Estimated by a model fitted to DFT

{"compound": "film of VB2(10-11) on La2O2S(01-11)", "method": "ML-r2SCAN+rVV10", "remark": "this method failed a lab check: work of separation", "work of separation [J/m²]": 1.06}
{"compound": "film of Co2MnSi(110) on VTc(100)", "method": "ML-r2SCAN+rVV10", "work of separation [J/m²]": 4.79}